Surrogate-model predictions

Calculations on the NbIr3 (111)/AlPO4 (0001) interface with ML-predicted r2SCAN+rVV10 (remark: this method failed a lab check: work of separation) yield an ideal work of separation (W_sep) of 1.96 J/m^2.
Calculations on Fm-3m LaTe(100) on P63/mmc Nb4AlC3(0001) with ML-predicted r2SCAN+rVV10 yield an ideal work of separation (W_sep) of 1.86 J/m^2.
Calculations on the BaZrO3 (100)/SiC (110) [F-43m] interface with ML-predicted r2SCAN+rVV10 yield an ideal work of separation (W_sep) of 2.5 J/m^2.
With ML-predicted r2SCAN+rVV10, we obtain for the Ba2NF (01-12)/GdTaO4 (010) interface an ideal work of separation (W_sep) of 0.44 J/m^2.